Estimated by a model fitted to DFT

CuPd(110) on Mg-ended KMgF3(001) (cubic perovskite structure) by surrogate r2SCAN+rVV10 (remark: this method failed a lab check: a work of adhesion's change between two substrates) => work of separation (WoS) 0.6 J m⁻²
F-43m ScPtSb(110) on F-43m ThNiSn(110) by surrogate r2SCAN+rVV10 => work of interfacial separation 3.13 J m⁻²